HfO₁₁Pb₂Sn₂Ti (space group #8) by ML-DFT (r2SCAN) → static dielectric constant 41.0
ScFeO3 (space group Pna21) by ML-r2SCAN+rVV10 → static dielectric constant 21.5
Gd₃LuO₆ (space group #206) by ML-r2SCAN, with HSE06's ε∞ → static dielectric constant 13.9
CsCuZnF6 (space group Cm) by ML-r2SCAN+U and HSE06 → static dielectric constant 7.8
Ag₂As₂FSbSe₆ (space group #14) by ML-r2SCAN and r2SCAN+rVV10 → static dielectric constant 15.3
Ac₃CuFe₄O₁₆P₄ (space group #6) by ML-r2SCAN+U, with HSE06's ε∞ → static dielectric constant 13.5
Mg2Zr3O8 (space group C2/m) by ML-r2SCANh → static dielectric constant 18.9
BaZn3S4 (space group I-42m) by ML-DFT (r2SCAN) → static dielectric constant 12.3
CHN₅O₃ (space group #9) by ML-DFT (r2SCAN) → static dielectric constant 4.05
Cs₂H₆InK (space group #225) by ML-DFT (r2SCAN) → static dielectric constant 7.9
AlAsO3 (space group R-3) by ML-r2SCAN+U and HSE06 → static dielectric constant 6.28
Y2MnO3(SeO4) (space group Pbcm) by ML-r2SCAN+U+rVV10 and HSE06 → static dielectric constant 12.3